Predictions of a model fitted to DFT for possibly hypothetical materials (not first-principles results)

| crystal | space group | case | method | remark | result |
|---|---|---|---|---|---|
| 1L BiOI in contact with VN(100) | - | - | ML-r2SCAN+rVV10 | - | unrelaxed work of adhesion 0.39 J/m² |
| trigonal Cr$_2$TiCN$_2$ | P$\bar{3}$m1, trigonal | - | ML-r²SCAN | - | ΔE$_f$ -0.89 eV per atom |
| a-Si$_{0.82}$Al$_{0.18}$O$_{0.588}$N$_{0.882}$ | - | - | ML-r2SCAN with HSE06's shift | a learned potential made the glass; this method failed a lab check | predicted optical band gap (Tauc) 5.04 eV |
| tetragonal Sr$_3$La(BO$_3$)$_3$ | I$\bar{4}$m2, tetragonal | temperature: 300 | ML-r²SCAN | - | isotopically pure average lattice thermal conductivity at room temperature (r2SCAN, BTE) 1.40 W/(m K) |
| ScPSe$_4$ homobilayer | - | - | ML-r2SCAN+rVV10 | this method failed a lab check | W$_{sep}$ 0.249 J/m² |
| amorphous Ag59B41 oxide | - | - | ML-r2SCAN with HSE06's shift | a learned potential made the glass; this method failed a lab check | predicted optical band gap (Tauc) 2.83 eV |
| Sr2InTaO6 | C2/m | Li on Sr's site | ML-r2SCAN with HSE06 band edges | further charges may be stable | (0/-1) level relative to the valence band maximum 0.99 eV |
| a-Nb$_{16}$As$_{15}$Te$_{64}$Se$_5$ (at.%) | - | - | ML-r2SCAN with HSE06's shift | a learned potential made the glass; this method failed a lab check | predicted optical band gap (Tauc) 0.81 eV |